Ge18H20N2TiO4 in P-1, triclinic by ML-r²SCAN+rVV10 -> estimated direct-gap volume deformation potential a_V 1.19 eV
Mg3Pa4GaFe3Co in P63/mmc, hexagonal by ML-r²SCAN -> relative change in magnetic moment per unit volumetric strain, (dM/M)/(dV/V) 3.85
KHBrCl in P-1 by ML-r²SCAN+rVV10 -> ΔE(VB1–VB2) 0.012 eV
Cu3TaTe3Sb in R3m, at 300 K by ML-r²SCAN+rVV10 -> coherence contribution to lattice thermal conductivity in percent 1.5
V5Pt3 in P63/mcm, hexagonal by ML-r²SCAN -> phonon free energy at 1000 K -371 meV atom⁻¹
Ti5Pd2Al4 in Pbam, orthorhombic by ML-r²SCAN -> imaginary part of the interband dielectric function at 5 eV 9.8
Y4FeCu in P4/mmm, tetragonal by ML-r²SCAN -> volume per atom 25.2 Å³ per atom
CaHfF6 in Pbam, orthorhombic by ML-r²SCAN -> phonon free energy at 298 K 12 meV atom⁻¹